Values estimated by a neural network for known or invented materials (not first-principles results)

ML-DFT-r2SCAN predicts that orthorhombic ZnYIr₃O₇ (No. 35) has a predicted least direct gap of 1.2 eV.

ML-DFT-HSE06 gives trigonal CsPaV₂O₈ (No. 164) a predicted least direct gap of 4.7 eV.

ML-r2SCAN+U predicts that orthorhombic NbRhO₄ (No. 63) has a predicted least direct gap of 1.1 eV.

ML-DFT-r2SCAN predicts that rhombohedral Ag₃SeF (No. 146) has a predicted least direct gap of 0.6 eV.

ML-r2SCAN+rVV10 predicts that Tl2SiTe2Se (P21/c) has a predicted least direct gap of 1.4 eV.

ML-DFT-HSE06 predicts that hexagonal YZrO₂N (No. 185) has a predicted least direct gap of 3.8 eV.

ML-DFT-r2SCAN gives tetragonal CsSnBi (No. 115) a predicted least direct gap of 0.8 eV.

ML-r2SCAN+rVV10 predicts that RbBi2VO6 (Cc) has a predicted least direct gap of 3.2 eV.

ML-r2SCAN+rVV10 predicts that Ca4Se3S (R-3m) has a predicted least direct gap of 3.3 eV.

ML-DFT-HSE06 gives tetragonal BaSrAsH (No. 129) a predicted least direct gap of 1.6 eV.

ML-DFT-r2SCAN gives BaZnTi2N4 (P-62c) a predicted least direct gap of 1.9 eV.

ML-r2SCAN+U+rVV10 predicts that RbTl2TiBr8 (P2/m) has a predicted least direct gap of 0.4 eV.

ML-DFT-r2SCAN gives hexagonal Mg₃InAlN₄ (No. 186) a predicted least direct gap of 1.5 eV.

ML-r2SCAN+rVV10 predicts that triclinic ordered Al₂Ge₄.₅Si₀.₅O₁₃ (No. 1) has a predicted least direct gap of 3.8 eV.

ML-r2SCAN+rVV10 gives C6H12CuN2O8 (Fdd2) a predicted least direct gap of 1.8 eV.

ML-DFT-HSE06 predicts that CaSnO3 (Imma) has a predicted least direct gap of 4.1 eV.

ML-DFT-HSE06 predicts that Pd2SBr2 (I41/amd) has a predicted least direct gap of 2.1 eV.

ML-DFT-HSE06 gives orthorhombic RaZnSSe (No. 63) a predicted least direct gap of 2.7 eV.

ML-DFT-r2SCAN predicts that LaScNpO6 (C2) has a predicted least direct gap of 1.7 eV.

ML-DFT-r2SCAN gives hexagonal Ho₃CuSiSe₇ (No. 173) (remark: 4f levels left out) a predicted least direct gap of 2.0 eV.

ML-DFT-r2SCAN predicts that monoclinic AlWN₃ (No. 11) has a predicted least direct gap of 1.7 eV.

ML-DFT-HSE06 gives triclinic Sb₈O₉ (No. 1) a predicted least direct gap of 1.7 eV.

ML-DFT-HSE06 gives Ba2ZrTiN4 (P2/m) a predicted least direct gap of 1.1 eV.

ML-DFT-HSE06 gives triclinic Na₃Pa₂NbN₆ (No. 2) a predicted least direct gap of 2.9 eV.

ML-DFT-HSE06 predicts that Sc4Hg3TeS8 (I-42m) has a predicted least direct gap of 1.7 eV.

ML-r2SCAN+rVV10 gives Cu2MnSnTe2Se2 (C2) a predicted least direct gap of 0.3 eV.

ML-DFT-HSE06 gives C16H24Br4I2Pt (C2) a predicted least direct gap of 3.0 eV.

ML-r2SCAN+rVV10 gives C13H13NO (P-1) a predicted least direct gap of 3.2 eV.

ML-B3LYP gives tetragonal Ti₂GePb₃O₁₂ (No. 83) a predicted least direct gap of 2.6 eV.

ML-GW (G0W0 from r2SCAN) predicts that tetragonal BeCdSn₂As₄ (No. 121) has a predicted least direct gap of 0.6 eV.

ML-DFT-HSE06 gives tetragonal Na₂CdTiO₄ (No. 82) a predicted least direct gap of 4.7 eV.

ML-DFT-r2SCAN gives CaTi2SnO6 (R3) a predicted least direct gap of 2.1 eV.